Properties predicted by machine learning for possibly hypothetical materials (not simulated directly).

Q: What does ML-HSE06 + SOC give for an AlxGa1−xN (x = 0.6875)/InxGa1−xN (x = 0.0625) heterostructure, strained to AlN (0001) (remark: this method failed a lab check)?
A: The hole barrier from the first layer into the second is -0.77 eV.

Task: estimate the ML-HSE06 + SOC result for an In0.5625Ga0.4375As0.9375P0.0625/GaP1−xSbx (x = 0.75) heterostructure, strained to In0.375Al0.625As (001) (remark: this method failed a lab check).
Answer: hole barrier from the first layer into the second -0.58 eV

Task: estimate the ML-HSE06 + SOC result for ZnS0.375Te0.625/Al0.75Ga0.25As0.75Sb0.25 on GaAs(001) (remark: this method failed a lab check).
Answer: hole barrier from the first layer into the second -0.26 eV

Task: estimate the ML-HSE06 + SOC result for a GaAs/InxAl1−xAs (x = 0.1875) heterostructure, strained to GaAs0.875P0.125 (001) (remark: this method failed a lab check).
Answer: hole barrier from the first layer into the second 0.38 eV

Task: estimate the ML-HSE06 + SOC result for a Hg0.25Mg0.75S0.0625Se0.9375/In0.5Al0.4375Ga0.0625P0.8125Sb0.1875 heterostructure, strained to Zn0.1875Mg0.8125Se (110) (remark: this method failed a lab check).
Answer: hole barrier from the first layer into the second -1.04 eV

Q: What does ML-HSE06 + SOC give for Zn0.75Mg0.25Se/GaAs0.1875Sb0.8125 on InP(110) (remark: this method failed a lab check)?
A: The hole barrier from the first layer into the second is -1.84 eV.

Task: estimate the ML-HSE06 + SOC result for an InxAl1−xAs (x = 0.625)/In0.125Al0.875As0.5625Sb0.4375 heterostructure, strained to In0.25Al0.75As (001) (remark: this method failed a lab check).
Answer: hole barrier from the first layer into the second -0.23 eV

Q: What does ML-HSE06 + SOC give for a Si1−xGex (x = 0.90625)/GaP1−xSbx (x = 0.3125) heterostructure, strained to Ge (001) (remark: this method failed a lab check)?
A: The hole barrier from the first layer into the second is 0.32 eV.

Task: estimate the ML-HSE06 + SOC result for a Cd0.0625Zn0.9375S0.75Te0.25/ZnSe1−xTex (x = 0.875) heterostructure, strained to InP (001) (remark: this method failed a lab check).
Answer: hole barrier from the first layer into the second -0.57 eV

Task: estimate the ML-HSE06 + SOC result for an AlAs0.125P0.8125Sb0.0625/HgxMg1−xS (x = 0.125) heterostructure, strained to GaAs (001) (remark: this method failed a lab check).
Answer: hole barrier from the first layer into the second 1.65 eV

Q: What does ML-HSE06 + SOC give for an Al0.75Ga0.25As0.0625Sb0.9375/AlSb heterostructure, strained to InAs (001) (remark: this method failed a lab check)?
A: The hole barrier from the first layer into the second is 0.07 eV.

Task: estimate the ML-HSE06 + SOC result for a Hg0.1875Mg0.8125S0.3125Se0.6875/InxGa1−xAs (x = 0.8125) heterostructure, strained to In0.3125Al0.6875As0.75P0.25 (001) (remark: this method failed a lab check).
Answer: hole barrier from the first layer into the second -1.54 eV